Machine-learning estimates for materials that may not exist (not simulated directly).

At the ML-r2SCAN+rVV10 level, amorphous tin-antimony-selenium (29 at.% Sn, 21 at.% Sb and 50 at.% Se) (remark: a learned potential made the glass) shows a density of 5.50 g/cm³.

According to ML-r2SCAN+rVV10, amorphous gallium-phosphorus-tellurium (10 at.% Ga, 57 at.% P and 33 at.% Te) (remark: a learned potential made the glass) has a density of 4.23 g/cm³.

According to ML-r2SCAN+rVV10, amorphous Pb25.1Ge8.1Ta7.3O59.5 (remark: a learned potential made the glass) has a density of 7.60 g/cm³.

At the ML-r2SCAN+rVV10 level, amorphous Al14.5B11.2Ta8.3Ti2.2O63.8 (remark: a learned potential made the glass) shows a density of 4.29 g/cm³.

At the ML-r2SCAN+rVV10 level, amorphous cobalt-selenium-sulfur (35 at.% Co, 7 at.% Se and 58 at.% S) (remark: a learned potential made the glass) shows a density of 4.35 g/cm³.

According to ML-r2SCAN+rVV10, amorphous In39Hf36Sn13Bi12 oxide (remark: a learned potential made the glass) has a density of 8.03 g/cm³.

At the ML-r2SCAN+rVV10 level, amorphous Zn81Sn19 oxide (remark: a learned potential made the glass) shows a density of 5.89 g/cm³.

At the ML-r2SCAN+rVV10 level, amorphous In61Hf21Si18 oxide (remark: a learned potential made the glass) shows a density of 6.65 g/cm³.

At the ML-DFT-r2SCAN level, amorphous Co65Hf35 (remark: a learned potential made the glass) shows a density of 11.82 g/cm³.

At the ML-r2SCAN+rVV10 level, amorphous Ta22.4Zn4.7Ti4O68.8 (remark: a learned potential made the glass) shows a density of 7.10 g/cm³.

According to ML-DFT-r2SCAN, amorphous Fe66Co20B10Si4 (remark: a learned potential made the glass) has a density of 7.60 g/cm³.

At the ML-r2SCAN+rVV10 level, amorphous Si61Zr30Zn9 oxide (remark: a learned potential made the glass) shows a density of 3.32 g/cm³.

At the ML-r2SCAN+rVV10 level, amorphous Ir73Ca27 oxynitride with 40% N (remark: a learned potential made the glass) shows a density of 8.40 g/cm³.

According to ML-r2SCAN+rVV10, amorphous W14.8Si8.8Sn4.8O71.6 (remark: a learned potential made the glass) has a density of 4.71 g/cm³.

At the ML-r2SCAN+rVV10 level, amorphous La29.4Ti8.8O61.8 (remark: a learned potential made the glass) shows a density of 5.85 g/cm³.

According to ML-r2SCAN+rVV10, amorphous Ti11.7Hf7.8Si7.5Ta5.5O67.6 (remark: a learned potential made the glass) has a density of 5.52 g/cm³.

At the ML-r2SCAN+rVV10 level, amorphous Ta65Al28Mo7 oxide (remark: a learned potential made the glass) shows a density of 6.43 g/cm³.

According to ML-r2SCAN+rVV10, amorphous Si38B35Zn27 oxide (remark: a learned potential made the glass) has a density of 2.82 g/cm³.

At the ML-r2SCAN+rVV10 level, amorphous Ta19.6Y6.5Si5O68.8 (remark: a learned potential made the glass) shows a density of 6.51 g/cm³.

At the ML-r2SCAN+rVV10 level, amorphous zirconium-tellurium-selenium (4 at.% Zr, 19 at.% Te and 77 at.% Se) (remark: a learned potential made the glass) shows a density of 4.63 g/cm³.

According to ML-r2SCAN+rVV10, amorphous Al27Zr7.6Hf1.9La1.5O61.9 (remark: a learned potential made the glass) has a density of 4.30 g/cm³.

According to ML-r2SCAN+rVV10, amorphous Al28.4Ca10.7La9.1B2.5O5.9N43.3 (remark: a learned potential made the glass) has a density of 3.79 g/cm³.

According to ML-r2SCAN+rVV10, amorphous germanium-selenium-sulfur (30 at.% Ge, 58 at.% Se and 12 at.% S) (remark: a learned potential made the glass) has a density of 3.86 g/cm³.

According to ML-r2SCAN+rVV10, a-Al$_{0.49}$Si$_{0.28}$Hf$_{0.23}$O$_{1.108}$N$_{0.431}$ (remark: a learned potential made the glass) has a density of 4.81 g/cm³.

At the ML-r2SCAN+rVV10 level, amorphous Si35.1B3.9O31.1N29.9 (remark: a learned potential made the glass) shows a density of 2.62 g/cm³.

According to ML-r2SCAN+rVV10, amorphous As43Ga17Ta40 (remark: a learned potential made the glass) has a density of 10.13 g/cm³.

At the ML-r2SCAN+rVV10 level, amorphous Hf23.8Y11.3Ti2.6O47.3N14.9 (remark: a learned potential made the glass) shows a density of 8.00 g/cm³.

At the ML-r2SCAN+rVV10 level, amorphous arsenic-tellurium-selenium (7 at.% As, 36 at.% Te and 57 at.% Se) (remark: a learned potential made the glass) shows a density of 4.93 g/cm³.

At the ML-r2SCAN+rVV10 level, amorphous Hf46Cu32Ca22 oxynitride with 75% N (remark: a learned potential made the glass) shows a density of 7.47 g/cm³.

According to ML-r2SCAN+rVV10, amorphous Si68N24P8 oxide (remark: a learned potential made the glass) has a density of 2.53 g/cm³.

According to ML-r2SCAN+rVV10, amorphous Hf32.8Bi4.2La1.5O35.6N25.8 (remark: a learned potential made the glass) has a density of 9.72 g/cm³.

According to ML-r2SCAN+rVV10, amorphous Si12Ga6Te48Se34 (remark: a learned potential made the glass) has a density of 4.76 g/cm³.